Rough figures, taken from calculations and perturbed at random

1. baddeleyite-type hafnium oxide, F_{O}-Ba_{Hf} pair: approximate HSE06 transition level below conduction band (-1/-3) 0.2 eV